Task: estimate the ML model of a learned potential result for a-Sb23Se67Si10.
Answer: specific mass 4.52 g/cc

Task: estimate the ML model of a learned potential result for a-Al0.45Mg0.45Si0.1O1.325.
Answer: specific mass 2.82 g/cc

Q: What does an ML model of a learned potential give for a-As45S43Si12?
A: The specific mass is 2.94 g/cc.

Q: What does an ML model of a learned potential give for amorphous Al69Si23Y8 oxide?
A: The specific mass is 2.97 g/cc.

Task: estimate the ML model of a learned potential result for a-S10Se64Si26.
Answer: specific mass 3.03 g/cc

Q: What does an ML model of a learned potential give for a-Ge27Sb9Se64?
A: The specific mass is 4.29 g/cc.

Task: estimate the ML model of a learned potential result for amorphous Si54Ta27Y19 oxide.
Answer: specific mass 4.22 g/cc

Task: estimate the ML model of a learned potential result for a-As28Se72.
Answer: specific mass 4.21 g/cc

Task: estimate the ML model of a learned potential result for amorphous Ge48As6Se39Te7.
Answer: specific mass 4.76 g/cc

Q: What does an ML model of a learned potential give for a-Si0.81La0.14Ti0.05O1.93?
A: The specific mass is 2.76 g/cc.

Q: What does an ML model of a learned potential give for a-S52Si44Te4?
A: The specific mass is 1.98 g/cc.

Task: estimate the ML model of a learned potential result for a-SiYAlOxNy (Si:Y:Al = 58:37:5, O:N = 65:35).
Answer: specific mass 3.77 g/cc

Task: estimate the ML model of a learned potential result for a-Ge13Sb22Se51Si14.
Answer: specific mass 4.35 g/cc

Q: What does an ML model of a learned potential give for amorphous As57Al43 oxynitride with 35% N?
A: The specific mass is 3.77 g/cc.

Q: What does an ML model of a learned potential give for a-S26Se51Si23?
A: The specific mass is 2.80 g/cc.

Q: What does an ML model of a learned potential give for a-As10Ge21La14Se7Te48?
A: The specific mass is 5.36 g/cc.

Q: What does an ML model of a learned potential give for a-SiScLaOxNy (Si:Sc:La = 65:29:6, O:N = 80:20)?
A: The specific mass is 3.12 g/cc.

Task: estimate the ML model of a learned potential result for amorphous As26Ge12Te38Se24.
Answer: specific mass 4.85 g/cc

Q: What does an ML model of a learned potential give for a-GaYScOxNy (Ga:Y:Sc = 67:23:10, O:N = 92:8)?
A: The specific mass is 4.51 g/cc.

Task: estimate the ML model of a learned potential result for amorphous Ta50Si40U10 oxide.
Answer: specific mass 4.66 g/cc

Task: estimate the ML model of a learned potential result for a-Sb31Se26Si10Te33.
Answer: specific mass 5.05 g/cc

Q: What does an ML model of a learned potential give for a-Ga8Ge53Sb14Se25?
A: The specific mass is 5.02 g/cc.

Q: What does an ML model of a learned potential give for a-SiScLaOxNy (Si:Sc:La = 57:26:17, O:N = 65:35)?
A: The specific mass is 3.77 g/cc.

Task: estimate the ML model of a learned potential result for a-SiMgOxNy (Si:Mg = 69:31, O:N = 71:29).
Answer: specific mass 2.67 g/cc